A fitted model's guesses for real and hypothetical materials (not first-principles results)

We ran ML-r2SCAN+rVV10 on amorphous Si90B10 oxynitride with 30% N (remark: a learned potential made the glass) and found that its modulus of elasticity is 106 GPa.

When the Al0.9375Ga0.0625As0.75Sb0.25–InP heterointerface on a (110) InP substrate is calculated with ML-HSE06 + spin-orbit coupling (remark: this method failed a lab check), the conduction band lineup (InP measured from Al0.9375Ga0.0625As0.75Sb0.25) is -0.6 eV.

When MoSi2 (110)/single-layer WSe2 is calculated with ML-r2SCAN+rVV10, the Wad (unrelaxed) is 0.6 J/m^2.

When the a-SiO2/a-HfO2 interface with BO_x interlayer is calculated with ML-r2SCAN meta-GGA (remark: a learned potential made the glass; this method failed a lab check; the HfO2 is largely crystalline), the threshold voltage shift ΔVth is -0.14 V.

When CMoPb4 (space group #140) is calculated with ML-r2SCAN meta-GGA, the bulk modulus B is 60 GPa.

We ran ML-r2SCAN+rVV10 on PbBi4Te7 (space group #164) and found that its directionally averaged lattice thermal conductivity κl at room temperature for a monoisotopic composition (Peierls–Boltzmann equation, r2SCAN) is 1.2 W/mK.

We ran ML-r2SCAN meta-GGA on the (20-1) surface of Mo12S29 (space group C2/m) and found that its surface energy is 0.1 J/m^2.

When Tl3S4 (space group R-3m) is calculated with ML-r2SCAN+rVV10, the shear modulus G is 13 GPa.

We ran ML-HSE06 + spin-orbit coupling on the GaSb–In0.5625Al0.0625Ga0.375As heterointerface on a (110) InP substrate (remark: this method failed a lab check) and found that its conduction band lineup (In0.5625Al0.0625Ga0.375As measured from GaSb) is -0.7 eV.

When YN2 (space group #139) is calculated with ML-r2SCAN meta-GGA, the room-temperature resistivity is 28 uOhm cm.

We ran ML-HSE06 hybrid DFT on Rb2LiInCl6 (space group #9) and found that its estimated energy gap is 4.8 eV.

When Ga3AlSe4 (space group #11) is calculated with ML-r2SCAN meta-GGA, the bulk modulus B is 20 GPa.